Estimated by a model fitted to DFT

Within ML-r2SCAN+rVV10, R-3m Bi(0001) on P63/mmc Re(0001) is found to have a work of separation (WoS) of 1.49 J m⁻².
the LaRh(010) (Cmcm)/Ba$_2$NF(10$\bar{1}$4) (R$\bar{3}$m) interface was studied in ML-r2SCAN+rVV10 (remark: this method failed a lab check: work of separation), where its work of separation (WoS) equals 1.32 J m⁻².
Within ML-r2SCAN+rVV10, Pm-3m CuAu3(110) on P-6m2 WC(10-10) is found to have a work of separation (WoS) of 2.86 J m⁻².
the KCl(110) (Fm$\bar{3}$m)/PbSe(100) (Fm$\bar{3}$m) interface was studied in ML-r2SCAN+rVV10, where its work of separation (WoS) equals 0.34 J m⁻².
Within ML-r2SCAN+rVV10, Pbam Bi2Al4O9(010) on F-43m CdTe(110) is found to have a work of separation (WoS) of 0.25 J m⁻².
the Nb(111) (Im$\bar{3}$m)/Li(110) (Im$\bar{3}$m) interface was studied in ML-r2SCAN+rVV10, where its work of separation (WoS) equals 1.97 J m⁻².
Pm-3m KMgH3(110) on Fm-3m CaF2(111) was studied in ML-r2SCAN+rVV10, where its work of separation (WoS) equals 0.53 J m⁻².
the NdZn(111) (Pm$\bar{3}$m)/BaTe$_3$(100) (P$\bar{4}$2$_1$m) interface was studied in ML-r2SCAN+rVV10 (remark: this method failed a lab check: work of separation), where its work of separation (WoS) equals 2.18 J m⁻².